## tetragonal USiTe (P4/nmm)
ML-r2SCAN results
electron-phonon resistivity at 300 K: 65 μΩ·cm

## rhombohedral titanium aluminum telluride Ti5Al2Te3 (R-3m)
ML-r2SCAN results
electron-phonon resistivity at 300 K: 77 μΩ·cm

## tetragonal VZn3GaRh10Se4 (I4_1md)
ML-r2SCAN results
electron-phonon resistivity at 300 K: 56 μΩ·cm

## tetragonal intermetallic Ca2IrAl (P4/mmm)
ML-r2SCAN results
electron-phonon resistivity at 300 K: 17.7 μΩ·cm

## TiPd8 (I4/mmm)
ML-PBEsol results
electron-phonon resistivity at 300 K: 10.9 μΩ·cm

## orthorhombic lanthanum carbide La3C2 (Pmmm)
ML-PBEsol results
electron-phonon resistivity at 300 K: 167 μΩ·cm

## HoNiSi (Pnma)
ML-PBEsol results
electron-phonon resistivity at 300 K: 41.4 μΩ·cm

## cubic magnesium germanide MgGe64 (P-43m)
ML-PBEsol with spin–orbit coupling results
electron-phonon resistivity at 300 K: 41.0 μΩ·cm

## orthorhombic tantalum niobium bismuth selenide Ta2Nb2BiSe (Pmma)
ML-r2SCAN results
electron-phonon resistivity at 300 K: 55 μΩ·cm

## tetragonal intermetallic Y4Au5In (P4/mmm)
ML-r2SCAN results
electron-phonon resistivity at 300 K: 36.7 μΩ·cm

## Ca2Mn12As7 (P-6)
ML-PBEsol results
electron-phonon resistivity at 300 K: 240 μΩ·cm

## orthorhombic intermetallic Ba2SrCu (Cmcm)
ML-r2SCAN results
electron-phonon resistivity at 300 K: 75 μΩ·cm